Mg3GaAs3 [Pnma] was studied in ML-r²SCAN, where its ε_inf equals 11.3. Within ML-r²SCAN, Mg3B2N4 [Ibam] (at 300 K) is found to have a phonon thermal conductivity of the isotopically pure crystal of 11.9 W/mK.